Neural-network predictions for known or invented materials (not calculations).

ML-r2SCAN+rVV10 gives 1L BiOBr in contact with Ti(0001) a work of adhesion W_adh for rigid separation of 2.5 J/m².

ML-HSE06+SOC gives the GaAsP (93.75% P)–AlGaAs (25% Al) heterointerface, (110) orientation, at the in-plane lattice constant of GaP (remark: this method failed a lab check) an Ec(second layer) - Ec(first layer) of -0.3 eV.

ML-r²SCAN gives a dilute Si solute in Ag (#194) a solution energy relative to the elemental solute of 0.8 eV.

ML-r2SCAN+rVV10 predicts that amorphous Y64Si23Mo13 oxide (remark: a learned potential made the glass) has a ΔEf of -3.4 eV atom⁻¹.